Estimated by a model fitted to DFT

compound	method	remark	interfacial work of separation [J m-2]
Pm-3m LaPd3(100) on Pm-3m Ni3Si(110)	surrogate r2SCAN+rVV10	-	3.58
P2/c ScNbO4(110) on Fd-3m C(100)	surrogate r2SCAN+rVV10	-	1.09
NbIr(110) on a ZrPtGe(100) substrate	surrogate r2SCAN+rVV10	-	4.35
P-6m2 WC(10-10) on P63mc CdS(10-10)	surrogate r2SCAN+rVV10	this method failed a lab check: work of separation	1.09
Pd(001) on Sr-ended SrHfO3(010) (orthorhombic perovskite structure)	surrogate r2SCAN+rVV10	this method failed a lab check: a work of adhesion's change between two substrates	1.28
YRh2(100) on a HfSe3(101) substrate	surrogate r2SCAN+rVV10	this method failed a lab check: work of separation	2.81
I-4 Zr3Te(110) on Fd-3m SrPd2(110)	surrogate r2SCAN+rVV10	-	3.6
MgAl2O4(110) on a Sr2ZnN2(001) substrate	surrogate r2SCAN+rVV10	-	1.33
ZrGe2(010) on a ZrW2(110) substrate	surrogate r2SCAN+rVV10	-	4.14
Ti3SiC2(10-12) on a TaB2(10-12) substrate	surrogate r2SCAN+rVV10	-	4.3
film of Tl(0001) on BaWO4(101)	surrogate r2SCAN+rVV10	this method failed a lab check: a work of adhesion's change between two substrates	0.44
YP(100) on a Mg2SiO4(101) substrate	surrogate r2SCAN+rVV10	this method failed a lab check: work of separation	1.26
GaSb(110) on a GaGeTe(0001) substrate	surrogate r2SCAN+rVV10	-	0.19
Cmcm CrB(021) on Pmmn Cu3Sn(021)	surrogate r2SCAN+rVV10	-	3.7
Pm-3m HfIr3(111) on Ibam SiS2(100)	surrogate r2SCAN+rVV10	this method failed a lab check: work of separation	2.29
I-4 Ti3Ge(101) on P-62m TaN(10-10)	surrogate r2SCAN+rVV10	-	4.97